According to ML-r2SCAN meta-GGA, K2AlF5 (Cmcm) has a total (electronic + ionic) dielectric constant of 5.74.
According to ML-r²SCAN+rVV10, K₄Tm₄Cd₄Po₉Te₃ (P4/nmm, tetragonal) has a directionally averaged lattice thermal conductivity κl at 300 K for a monoisotopic composition (Peierls–Boltzmann equation, r2SCAN) of 0.81 W/(m·K).
At the ML-r²SCAN+rVV10 level, Hf₁₅Ti₄C₁₆Sb₄(0001) (R3̄m, rhombohedral) shows a workfunction of 4.82 eV.
According to ML-r2SCAN meta-GGA, Cu3ZrSe4 (Amm2) has a shear modulus μ of 20.0 GPa.
At the ML-HSE06 on a learned potential's paths level, O vacancy (V_O) diffusion in LaSc₃O₆ (Ia3̄, cubic) (ion charge: -2, path: the easiest) shows a migration energy of 0.59 eV.
At the ML-HSE06 hybrid DFT level, LaIn₂BiO₆(010) (Ama2, orthorhombic) (from the bulk band edges) shows an ionization potential (IP) of 6.32 eV.
According to ML-r2SCAN meta-GGA, a neutral Y vacancy in YAgTl (P-62m) (Y-rich) has a formation energy E_f of 2.49 eV.
At the ML-r2SCAN meta-GGA level, a-Co₀.₇₃B₀.₁₉Sc₀.₀₈ (remark: a learned potential made the glass) shows a mass density ρm of 7.62 g/cm^3.
According to ML-r2SCAN meta-GGA, V₂Ag₁₂Pd₁₂Au₅ (R3̄c, rhombohedral) has an ωp of 3.40 eV.
At the ML-r²SCAN+rVV10 level, CsZnAlF₆ (Imma, orthorhombic) shows a conduction-band effective mass of 0.53 m_0.
According to ML-DD-RSH-CAM, the Nᵢ defect in BN (P6₃mc, hexagonal) (remark: further charges may be stable) has a transition level ε(0/1-) measured from the VBM of 3.70 eV.
At the ML-r²SCAN+U level, BiCoSeO₆(101̄2) (P3̄1c, trigonal) (from the bulk band edges) shows an ionization potential (IP) of 7.02 eV.